Note: every value here is a machine-learned estimate of the named method's result; none was calculated or measured. Some random noise has been added.

If you need the binding energy (positive if they attract) (between neutral defects) for the complex formed by interstitial Ti and substitutional P on the O site in θ-Al2O3 (C2/m, no. 12), ML-HSE06 hybrid DFT gives 5.5 eV.
What does ML-HSE06 hybrid DFT give for the binding energy of the complex (neutral pair from neutral constituents, positive means attraction) of Mg on Mo's site next to interstitial Mn in 2H-MoS2 (P63/mmc)? about 2.0 eV.
For a system consisting of vanadium on Ga's site next to interstitial C in zinc-blende GaAs (F-43m), the ML-HSE06 hybrid DFT association energy (neutral defects, positive = bound) is about 2.67 eV.
Estimated binding energy (positive if they attract) (between neutral defects) for chlorine replacing oxygen paired with tellurium replacing oxygen in alpha-alumina (ML-HSE06 hybrid DFT): 0.1 eV.
Modelling Cd on Si's site next to Sb on Si's site in 4H-SiC (P63mc) with ML-HSE06 hybrid DFT, one finds that the binding energy E_b for neutral defects (positive = bound) is 2.4 eV.
The ML-HSE06 hybrid DFT data give the pairing energy (neutral pair from neutral constituents, energy released on pairing) for a defect pair of arsenic substituting for indium and gold substituting for indium in zinc-blende indium(III) phosphide as 1.7 eV.
Entry for Sb on O's site next to Te on O's site in alpha-SnO (P4/nmm): ML-HSE06 hybrid DFT E_bind (energy cost of separating the pair) for neutral pair from neutral constituents = about -0.16 eV.
Modelling a defect pair of indium-site silicon and a nitrogen interstitial (Si_In–N_i) in InP with ML-HSE06 hybrid DFT, one finds that the binding energy (positive if they attract) (between neutral defects) is about 2.6 eV.
ML-HSE06 hybrid DFT | the Mg(Al)–Alᵢ pair in θ-alumina (C2/m, no. 12) | binding energy (positive if they attract) (between neutral defects) | 7.30 eV
The predicted binding energy of the complex (isolated defects minus complex) for neutral pair from neutral constituents for O-site Se paired with W in an interstitial position in disilicon dinitride oxide (Si2N2O) (Cmc2_1, No. 36), using ML-HSE06 hybrid DFT, is about 0.5 eV.
The ML-HSE06 hybrid DFT prediction for the binding energy (positive if they attract) (between neutral defects) of a defect pair of an O substitutional on Se and the Li interstitial in zinc-blende ZnSe (#216) is 0.8 eV.
For substitutional Ge on the Mo site complexed with substitutional Si on the S site in molybdenite (MoS₂) (P6₃/mmc), the ML-HSE06 hybrid DFT Eb (positive means attraction) for neutral defects is 1.0 eV.
For the complex formed by an iron interstitial defect and a tantalum interstitial defect in 4H-SiC, ML-HSE06 hybrid DFT gives the pair binding energy (positive means attraction) for neutral pair from neutral constituents as 2.07 eV.
